ML-r²SCAN+U predicts that GeV2MoO10 [P4/n, No. 85] has an effective mass of a hole (m*h) of 3.16 m_0.

ML-r²SCAN+U gives AgNbF6 [P-1, No. 2] a formation energy of -2.88 eV/atom.

ML-r²SCAN+U predicts that a (01-12)-oriented AgFeO2 surface [R-3m, No. 166] has an ionisation energy of 5.38 eV.

ML-DFT-r2SCAN gives a-Al2O3 with a crystalline Mo3AlC4 overlayer (remark: a learned potential made the glass) a work of separation with slabs frozen at the interface geometry of 1.52 J/m2.